Estimates from a network trained on simulations:

When Sc3ZrB8 [P6/mmm] is calculated with ML-r2SCAN meta-GGA, the modulus of elasticity in shear is 214 GPa. When Ca3ZnS4 [P-43m] (at 300 K) is calculated with ML-r2SCAN meta-GGA, the isotope-pure lattice thermal conductivity (LTC) is 6 W/(m K).